Estimates, from a fitted model

# ML-estimated shear modulus [GPa]; ML-estimated thermal conductivity [W/(m K)]; ML-estimated ΔH_f [eV/at.]; ML-estimated Debye θ [K]
V2W: 62 45 -0.06 350
Al0.8Rh6.2568Cu0.0632Pd0.88: 113 57 -0.20 420
EuF5HgNa: 20.8 1.3 -2.96 240
TiTaW: 76 27 -0.09 300
Ba0.92Ni4Sb5.14Sn6.86: 43.2 17 -0.32 260
CuO6PdSr3: 55 1.7 -2.11 380
NbB0.9O0.1: 189 46 -0.90 690
Cu9O18P2V4: 31.8 1.2 -1.69 360